gallium(010) on top of Mo-ended strontium molybdate(IV) (001) (cubic perovskite type) by ML-r2SCAN+rVV10 (remark: this method failed a lab check) => work of separation 1.47 J/m²